Machine-learning estimates, not calculations

LuMg(100)/Ca4Bi2O(001) interface by ML-estimated r2SCAN+rVV10 (remark: this method failed a lab check: work of separation) -> W_sep 1 J/m²
La(111) on Ta2Si(101) (CuAl2 structure) by ML-estimated r2SCAN+rVV10 (remark: this method has passed no lab check, and failed one on pairs that react) -> W_sep 2.9 J/m²
Pb(100)/hexagonal C(0001) interface by ML-estimated r2SCAN+rVV10 -> W_sep 0.4 J/m²
Na(100)/SrO(100) interface by ML-estimated r2SCAN+rVV10 (remark: this method failed a lab check: work of separation) -> W_sep 0.4 J/m²
Ni5Ge3(110)/FeP2(010) interface by ML-estimated r2SCAN+rVV10 (remark: this method failed a lab check: work of separation) -> W_sep 2.4 J/m²
IrO2(101)/Y2Si2O7(010) interface by ML-estimated r2SCAN+rVV10 (remark: this method failed a lab check: work of separation) -> W_sep 1.2 J/m²
Ce(111) in contact with MoC(10−10) (tungsten carbide type) by ML-estimated r2SCAN+rVV10 (remark: this method has passed no lab check, and failed one on pairs that react) -> W_sep 4.4 J/m²
I4/mmm TiAl3(112) on Pnma SnSe(100) by ML-estimated r2SCAN+rVV10 (remark: this method failed a lab check: work of separation) -> W_sep 0.9 J/m²